Estimated by a model fitted to DFT

Formula & Functional & Remark & Work of separation [J/m²] \\
\hline
Ni(001)–CrB-structured YSi(010) interface & ML-predicted r2SCAN+rVV10 & this method has passed no lab check, and failed one on pairs that react & 3.2 \\
monoclinic HfTe$_{3}$(001) deposited on A15 W(110) & ML-predicted r2SCAN+rVV10 & - & 2.3 \\
R-3m RbLaO2(0001) on P42/nmc HfO2(101) & ML-predicted r2SCAN+rVV10 & - & 0.4 \\
Pbcn W2C(010) on C2/m CoGe(100) & ML-predicted r2SCAN+rVV10 & - & 4.2 \\
Ag(001) on NbB(010) (CrB structure) & ML-predicted r2SCAN+rVV10 & this method has passed no lab check, and failed one on pairs that react & 2.8 \\
cubic MgAu(111) deposited on monoclinic TiO(20$\bar{1}$) & ML-predicted r2SCAN+rVV10 & - & 2 \\
orthorhombic TiSi(110) deposited on cubic ZrO$_{2}$(110) & ML-predicted r2SCAN+rVV10 & this method failed a lab check: work of separation & 1.7 \\
rhombohedral Ti$_{8}$C$_{5}$(01$\bar{1}$5) deposited on tetragonal AlInAs$_{2}$(100) [zincblende (110)] & ML-predicted r2SCAN+rVV10 & this method failed a lab check: work of separation & 1.9 \\
cubic BaSnO$_{3}$(100) deposited on monoclinic Y$_{2}$Si$_{2}$O$_{7}$(110) & ML-predicted r2SCAN+rVV10 & - & 1.6 \\
trigonal Ti$_{3}$O(10$\bar{1}$1) deposited on body-centered cubic Mo(110) & ML-predicted r2SCAN+rVV10 & - & 4.4 \\
Pm-3m ScRh3(100) on I4/mmm Mn2Au(001) & ML-predicted r2SCAN+rVV10 & - & 4.2 \\
cubic PtAl(111) deposited on trigonal La$_{2}$O$_{3}$(0001) & ML-predicted r2SCAN+rVV10 & this method failed a lab check: work of separation & 1.7 \\
rhombohedral Ti$_{5}$Al$_{2}$C$_{3}$(0001) deposited on rhombohedral HgIn(10$\bar{1}$4) & ML-predicted r2SCAN+rVV10 & - & 2.8 \\
cubic Laves phase YRh$_{2}$(100) deposited on rhombohedral Y$_{2}$C(10$\bar{1}$4) & ML-predicted r2SCAN+rVV10 & - & 3 \\
trigonal TiSe$_{2}$(0001) deposited on hexagonal close-packed Os(10$\bar{1}$0) & ML-predicted r2SCAN+rVV10 & - & 1.5 \\
P4/mmm FePt(100) on Pnma Ir2Si(010) & ML-predicted r2SCAN+rVV10 & - & 4.3 \\